Zn0.125Cd0.875S0.5Te0.5/MgTe0.375Se0.625 heterojunction, (001) orientation, at the in-plane lattice constant of GaAs / ML-HSE06 + SOC / predicted first layer's gap: 1.21 eV
Fm-3m LiF(100) on Imma Zn2SnO4(010) [spinel (110)] / ML-r2SCAN+rVV10 with HSE06 band edges / conduction offset (film less substrate): 5.60 eV